Estimated by a model fitted to DFT

With ML-r2SCAN+rVV10, we obtain for Fm-3m HfC(100) on Fdd2 Y3Ge5(001) a work of separation of 1.89 J/m².

With ML-r2SCAN+rVV10, we obtain for the yttrium disilicide (11-20) (P6/mmm)/Pd7Se4(010) (P2_12_12) interface a work of separation of 2.58 J/m².

With ML-r2SCAN+rVV10, we obtain for the pentatitanium trisilicide (10-11) (P6_3/mcm)/dimolybdenum boride (101) (I4/mcm) interface a work of separation of 5.1 J/m².

With ML-r2SCAN+rVV10, we obtain for the thallium indium diselenide (110) (I4/mcm)/iron(II) fluoride (110) (P4_2/mnm) interface a work of separation of 0.8 J/m².

Calculations on the niobium nitride (10-10) (P-6m2)/CuMnAs(001) (P4/nmm) interface with ML-r2SCAN+rVV10 yield a work of separation of 2.33 J/m².

Calculations on the MgCu2(111) (Fd-3m)/chromium monoboride (021) (Cmcm) interface with ML-r2SCAN+rVV10 yield a work of separation of 4.67 J/m².

With ML-r2SCAN+rVV10, we obtain for the thorium tetrachloride (001) (I4_1/amd)/strontium hafnate (010) (Pnma) interface a work of separation of 0.93 J/m².

Calculations on the SrPd2(100) (Fd-3m)/NbRh3(100) (Pm-3m) interface with ML-r2SCAN+rVV10 yield a work of separation of 3.61 J/m².

Calculations on a cerium(001)/B-ended aluminium diboride-type titanium diboride (0001) stack with ML-r2SCAN+rVV10 (remark: this method has passed no lab check, and failed one on pairs that react) yield a work of separation of 5.1 J/m².

With ML-r2SCAN+rVV10, we obtain for the Ba2ZrO4(110) (I4/mmm)/SrMg2N2(10-11) (P-3m1) interface a work of separation of 1.23 J/m².

With ML-r2SCAN+rVV10, we obtain for the yttrium diboride (10-10) (P6/mmm)/antimony(0001) (R-3m) interface a work of separation of 2.15 J/m².

Calculations on the vanadium aluminum carbide (10-10) (P6_3/mmc)/rhenium(10-10) (P6_3/mmc) interface with ML-r2SCAN+rVV10 yield a work of separation of 3.47 J/m².

With ML-r2SCAN+rVV10, we obtain for the thulium(10-11) (P6_3/mmc)/hafnium(10-10) (P6_3/mmc) interface a work of separation of 2.95 J/m².

Calculations on the YbHg(111) (Pm-3m)/HoHg(100) (Pm-3m) interface with ML-r2SCAN+rVV10 yield a work of separation of 2.36 J/m².

Calculations on Fm-3m Co2FeAl(110) on Fd-3m ScNi2(110) with ML-r2SCAN+rVV10 yield a work of separation of 3.93 J/m².

Calculations on the PrCd(100) (Pm-3m)/yttrium disilicide (10-11) (P6/mmm) interface with ML-r2SCAN+rVV10 yield a work of separation of 2.14 J/m².

With ML-r2SCAN+rVV10, we obtain for the NdCd(110) (Pm-3m)/strontium orthovanadate (0001) (R-3m) interface (remark: this method failed a lab check: work of separation) a work of separation of 1.03 J/m².

With ML-r2SCAN+rVV10, we obtain for the vanadium aluminum carbide (0001) (P6_3/mmc)/gallium antimonide (111)B (F-43m) interface (remark: this method failed a lab check: work of separation) a work of separation of 3.43 J/m².

With ML-r2SCAN+rVV10, we obtain for the Sr3Sn2O7(100) (Cmcm)/zinc aluminum selenide (100) (I-4) interface a work of separation of 0.34 J/m².

With ML-r2SCAN+rVV10, we obtain for I4/mcm Ba3TiS5(001) on Fm-3m MgSe(100) a work of separation of 0.53 J/m².

With ML-r2SCAN+rVV10, we obtain for P63/m Nb3Se4(10-10) on P6/mmm YSi2(11-20) a work of separation of 1.28 J/m².

With ML-r2SCAN+rVV10, we obtain for the ScRh3(111) (Pm-3m)/germanium(111) (Fd-3m) interface (remark: this method failed a lab check: work of separation) a work of separation of 2.82 J/m².